Estimated by a model fitted to DFT

ML-predicted DFT-HSE06 predicts that Fe on Hf's site next to P on O's site in monoclinic HfO2 (space group P21/c) has an E_b for neutral pair from neutral constituents (positive = bound) of 3.08 eV.